Surrogate-model predictions

{"compound": "α-quartz SiO₂", "space_group": "P3₂21", "system": "vanadium interstitial migration, net charge 0", "method": "estimated DFT-r2SCAN", "migration barrier [eV]": 0.88}
{"compound": "o-HfO₂", "space_group": "Pca2₁", "system": "molybdenum replacing hafnium neighboring interstitial nickel", "method": "ML-estimated DFT-HSE06", "remark": "shallow levels aren't counted", "transition level above valence band (+2/+1) [eV]": 2.95}
{"compound": "2H-WS₂", "space_group": "P6₃/mmc", "system": "boron replacing tungsten neighboring gallium replacing tungsten", "method": "ML-estimated DFT-HSE06", "binding energy (positive if they attract) (between neutral defects) [eV]": 0.7}
{"compound": "anatase TiO₂", "space_group": "I4₁/amd", "system": "molybdenum interstitial migration, doubly positive", "method": "ML-estimated DFT-HSE06", "migration barrier [eV]": 1.58}
{"compound": "rhombohedral perovskite LaAlO₃", "system": "silicon replacing lanthanum neighboring tin replacing lanthanum", "method": "estimated DFT-HSE06", "binding energy (positive if they attract) (Si_La(+2) + Sn_La(+1) → Si_La–Sn_La(+3)) [eV]": 0.22}
{"compound": "wurtzite ZnO", "space_group": "P6₃mc", "system": "manganese interstitial migration, singly positive", "method": "estimated DFT-HSE06", "migration barrier [eV]": 1.01}
{"compound": "cubic Sc2O3", "space_group": "Ia-3", "system": "Al on Sc's site next to Be on Sc's site", "method": "ML-estimated DFT-HSE06", "binding energy (positive if they attract) (Al_Sc(0) + Be_Sc(0) → Al_Sc–Be_Sc(0)) [eV]": 0.36}
{"compound": "β-SiC", "system": "fluorine replacing silicon neighboring a silicon-site vacancy", "method": "ML-DFT-HSE06", "binding energy (positive if they attract) (F_Si(+2) + v_Si(0) → F_Si–v_Si(+2)) [eV]": 1.85}
{"compound": "β-Ga₂O₃", "space_group": "C2/m", "system": "carbon replacing gallium neighboring a gallium self-interstitial", "method": "ML-DFT-HSE06", "remark": "shallow levels aren't counted", "transition level above valence band (+1/0) [eV]": 3.85}
{"compound": "C", "space_group": "Fd-3m", "system": "Al on C's site next to interstitial Fe", "method": "surrogate DFT-HSE06", "remark": "shallow levels aren't counted", "transition level above valence band (0/-1) [eV]": 4.7}
{"compound": "alpha-Ge", "system": "substitutional hafnium dopant neighboring interstitial nitrogen", "method": "ML-DFT-HSE06", "binding energy (positive if they attract) (Hf_Ge(0) + N_i(-1) → Hf_Ge–N_i(-1)) [eV]": 0.74}
{"compound": "HfSiO₄", "space_group": "I4₁/amd", "system": "gallium replacing hafnium neighboring titanium replacing silicon", "method": "ML-estimated DFT-HSE06", "remark": "shallow levels aren't counted", "transition level above valence band (-2/-3) [eV]": 6.73}
{"compound": "α-GaN", "system": "gallium-site vacancy neighboring a nitrogen self-interstitial", "method": "ML-DFT-HSE06", "remark": "shallow levels aren't counted", "transition level below conduction band (-1/-2) [eV]": 0.57}
{"compound": "wurtzite BeO", "space_group": "P6₃mc", "system": "migration of the W(Be)–V(Be) pair, net charge 0", "method": "estimated DFT-HSE06", "migration barrier [eV]": 2.79}
{"compound": "CuAu-I ordered In₀.₅Ga₀.₅As", "system": "carbon replacing gallium neighboring selenium replacing arsenic, ordered alloy phase", "method": "ML-estimated DFT-HSE06", "binding energy (positive if they attract) (C_Ga(+1) + Se_As(+1) → C_Ga–Se_As(+2)) [eV]": -0.47}
{"compound": "zinc-blende ZnSe", "system": "tin replacing zinc neighboring interstitial oxygen", "method": "ML-estimated DFT-HSE06", "binding energy (positive if they attract) (Sn_Zn(+2) + O_i(0) → Sn_Zn–O_i(+2)) [eV]": 0.16}